Calculated results with some random noise added

The C_O-Sr_Hf complex in HfZrO4 [Pc] (an ordered alloy) was studied in approximate HSE06, where its stabilization energy of the pair in C_O(-1) + Sr_Hf(-2) → C_O–Sr_Hf(-3) equals -0.68 eV.

Within approximate HSE06, a single F interstitial next to a single Te atom replacing Si in Si-I is found to have a fixed-charge binding energy (q = +1) of 1.46 eV.

Within approximate HSE06, C at a site normally held by N in the first coordination shell of one C atom in place of a host N atom in wurtzite AlN [P63mc] (remark: C_N–C_N(+4) may not be converged; C_N(+5) may not be converged) is found to have a Fermi-level-dependent binding energy at the valence band's top of 2.2 eV.

C on Ga's site next to a vacancy of N in wurtzite GaN was studied in approximate HSE06 (remark: C_Ga–v_N can rearrange into a lower defect), where its Fermi-level-dependent binding energy at mid-gap equals 1.25 eV.

A Mg atom occupying an Al site paired with a V_Al vacancy in rhombohedral perovskite LaAlO3 was studied in approximate HSE06 (remark: the host may rearrange around v_Al(-1)), where its defect-pair binding energy for Mg_Al(-1) + v_Al(-1) → Mg_Al–v_Al(-2) equals 0.45 eV.

P on Si's site next to a vacancy of C in 4H-SiC was studied in approximate HSE06, where its charge-conserving binding energy for P_Si(+1) + v_C(-1) → P_Si–v_C(0) equals 1.47 eV.

Within approximate HSE06, a complex of carbon replacing an aluminum atom and hafnium on the aluminum site in α-Al2O3 [R-3c] (remark: C_Al–Hf_Al(-2) has rearranged away from the named sites; the host may rearrange around C_Al(-3)) is found to have a binding energy associated with C_Al(-3) + Hf_Al(+1) → C_Al–Hf_Al(-2) of 2.46 eV.

The O vacancy and a single F atom replacing O side by side in m-ZrO2 was studied in approximate HSE06, where its fixed-charge binding energy for F_O(+1) + v_O(+1) → F_O–v_O(+2) equals -0.34 eV.

Within approximate HSE06, the Ga_Sb-Si_Sb complex in zinc-blende GaSb (remark: Ga_Sb(0) may not be converged) is found to have a binding energy (positive if they attract) (Ga_Sb(0) + Si_Sb(-1) → Ga_Sb–Si_Sb(-1)) of -0.32 eV.

One N atom in place of a host O atom as a nearest neighbour of an interstitial Li atom in alpha-quartz SiO2 [P3221] was studied in approximate HSE06, where its charge-conserving binding energy for N_O(0) + Li_i(+1) → N_O–Li_i(+1) equals -0.07 eV.

A Li atom at an interstitial site beside a Ca_Hf substitution in monoclinic HfO2 was studied in approximate HSE06 (remark: the host may rearrange around Ca_Hf–Li_i(+1); the host may rearrange around Ca_Hf(0)), where its complex binding energy, Ca_Hf(0) + Li_i(+1) → Ca_Hf–Li_i(+1) equals 0.54 eV.

Within approximate HSE06, germanium at a lanthanum site paired with interstitial oxygen in hexagonal La2O3 [P-3m1] (remark: the host may rearrange around Ge_La–O_i(-3)) is found to have a pair binding energy at total charge -3 of 0.89 eV.

Within approximate HSE06, a nearest-neighbor pair of a V_O vacancy and sodium substituting for zinc in wurtzite ZnO (remark: a level of Na_Zn may be missing) is found to have an energy released by the reaction Na_Zn(-1) + v_O(+2) → Na_Zn–v_O(+1) of 1.61 eV.

Within approximate HSE06, a nearest-neighbor pair of a fluorine atom at an interstitial site and gallium on the silicon site in zinc-blende SiGe (an ordered alloy) (remark: Ga_Si–F_i(0) can rearrange into a lower defect; Ga_Si–F_i can rearrange into a lower defect; F_i(+1) can rearrange into a lower defect; F_i can rearrange into a lower defect) is found to have an association energy for Ga_Si(-1) + F_i(+1) → Ga_Si–F_i(0) of 0.67 eV.

Within approximate HSE06, a single Cu atom replacing Ga paired with substitutional In on the Ga site at nearest-neighbour distance in zinc-blende GaAs [F-43m] is found to have a binding energy evaluated at the valence band's top of 0.35 eV.

Within approximate HSE06, a single B atom replacing N and Mg substituting for B on neighbouring sites in h-BN [P63/mmc] (remark: B_N(+1) may not be converged) is found to have a binding energy (positive if they attract) (B_N(+1) + Mg_B(+1) → B_N–Mg_B(+2)) of 6.72 eV.

Substitutional Ge on the In sublattice paired with Ge at an In site in bixbyite In2O3 [Ia-3] was studied in approximate HSE06, where its binding energy (Fermi level at the host's own trapped hole's level) equals -0.23 eV.

The nearest-neighbour pair of the S_P substitutional defect and the Se-on-P substitution in ZB InP was studied in approximate HSE06, where its neutral binding energy equals -0.1 eV.

Within approximate HSE06, a H interstitial beside Ga on the Ge site in rutile GeO2 [P42/mnm] is found to have a charge-conserving binding energy for Ga_Ge(-1) + H_i(+1) → Ga_Ge–H_i(0) of 0.45 eV.

Within approximate HSE06, a vacancy on the Si site beside substitutional O on the N sublattice in orthorhombic Si2N2O (remark: O_N–v_Si can rearrange into a lower defect; the host may rearrange around v_Si(-2); v_Si can rearrange into a lower defect) is found to have a defect-pair binding energy for O_N(+1) + v_Si(-2) → O_N–v_Si(-1) of 3.59 eV.

The Sn_In-Sn_In pair in InGaZnO4 [P2/m] (an ordered alloy) was studied in approximate HSE06, where its neutral complex dissociation energy equals -0.3 eV.

The Ca_Ga-V_O complex in beta-Ga2O3 was studied in approximate HSE06, where its binding energy of the +1 complex equals 1.28 eV.

A vacancy of C next to a vacancy of C in cubic diamond (C) was studied in approximate HSE06, where its binding energy (positive if they attract) (v_C(0) + v_C(0) → v_C–v_C(0)) equals 3.67 eV.

Within approximate HSE06, Al on Mg's site next to N on O's site in rock-salt MgO is found to have a binding energy (positive if they attract) (between neutral defects) of 5.42 eV.